Crystal, Symmetry, Method, Remark, Total magnetic moment per atom [μB/atom]
ZnGeTe, C2, ML-r²SCANh, -, 0.000
C3H3LiMnO6, "C2/c, monoclinic", ML-r²SCAN+U, -, 0.000
Zn4Cu3NiPt4, "P3m1, trigonal", ML-r2SCAN, -, 0.000
Mg6Ge2Si, "Immm, orthorhombic", ML-r²SCAN+rVV10, -, 0.000
LiMoS2(AsS4), "C2, monoclinic", ML-r2SCAN, -, 0.000
NiCe2S4, "P-1, triclinic", ML-r2SCAN, -, 0.170
RuZr4N3, "P6_3/mmc, hexagonal", ML-r2SCAN, -, 0.000
ZrV2O7, "P2_1, monoclinic", ML-r2SCAN, -, 0.000
YV5Rh8, "P-4m2, tetragonal", ML-r2SCAN, -, 0.002
MgNiP2O7, "P2_1, monoclinic", ML-r²SCAN+U, -, 0.000
NiIn7V7AsO32, P1, ML-r²SCAN+U, -, 0.026
Sm2Ge2O7, "P1, triclinic", ML-r²SCAN+U, 4f moments left out, 0.000